Estimates from a network trained on simulations for materials that may not exist (not calculations):

Sn<sub>2</sub>Rb<sub>3</sub>KH<sub>12</sub>O<sub>12</sub> (space group P-1, no. 2) was studied in ML-r2SCAN meta-GGA, where its estimated least direct gap with spin-orbit coupling equals 4.2 eV.
AgPt2Te3 (space group P-3m1) was studied in ML-r2SCAN meta-GGA, where its resistivity times mean free path equals 153 ×10⁻¹⁶ Ω m².
Within ML-r2SCAN meta-GGA, Fe<sub>2</sub>Cr<sub>3</sub>Si<sub>3</sub> (space group Cmcm, no. 63) is found to have a Debye temperature of 615 K.
Ra<sub>4</sub>MgO<sub>5</sub> (space group I4/m, no. 87) was studied in ML-r2SCAN+U, where its net magnetic moment equals 0.00 μB/atom.
Ca<sub>3</sub>Ti<sub>2</sub>O<sub>7</sub>(110) (Cmc2<sub>1</sub>)/indium oxide (100) (Ia-3) was studied in ML-r2SCAN+rVV10 with HSE06 band edges, where its conduction offset (film less substrate) equals 1.6 eV.
Ca2VSbO6 (space group P21/c) (at 300 K) was studied in ML-r2SCAN+U, where its frequency below which heat is carried (50%) equals 83 cm-1.
ThPbBr<sub>6</sub> (space group P-31c, no. 163) (at T = 300 K) was studied in ML-r2SCAN+rVV10, where its lattice thermal conductivity in 100 nm grains equals 0.37 W/(m K).
Ca<sub>6</sub>IrSAu<sub>2</sub> (space group R3, no. 146) was studied in ML-r2SCAN meta-GGA, where its highest plasma frequency equals 2.3 eV.
Hf6TiN6 (space group P1) was studied in ML-r2SCAN meta-GGA, where its unscreened plasma energy of free electrons equals 3.6 eV.
Within ML-r2SCAN meta-GGA, IrScSi (space group Pnma, no. 62) is found to have an elastic constant (C44) of 117 GPa.
La2O2Se (space group P-3m1) was studied in ML-r2SCAN meta-GGA, where its highest longitudinal phonon frequency at gamma equals 486 cm-1.
Al<sub>6</sub>In<sub>5</sub>ScO<sub>18</sub> (space group C2/c, no. 15) was studied in ML-r2SCAN meta-GGA, where its cohesive energy equals 5.7 eV/atom.
MgPr<sub>2</sub>Si<sub>2</sub> (space group P4/mbm, no. 127) was studied in ML-r2SCAN meta-GGA, where its transverse sound speed equals 3.3 km/s.
Within ML-r2SCAN+rVV10, GaInB<sub>2</sub>Te<sub>3</sub>S<sub>3</sub> (space group P-1, no. 2) is found to have a highest phonon frequency of 875 cm-1.
Ir<sub>2</sub>TiScLa (space group I-4m2, no. 119) was studied in ML-r2SCAN meta-GGA, where its colour CIELAB (L*) equals 75.
Rh<sub>40</sub>In<sub>12</sub>U<sub>5</sub>Y<sub>8</sub> (space group Pm, no. 6) was studied in ML-r2SCAN meta-GGA, where its reflectance (450 nm) equals 55 %.